Q: What does ML-r2SCAN+rVV10 give for AuZr2 in I4/mcm?
A: The modulus of rigidity is 25.1 GPa.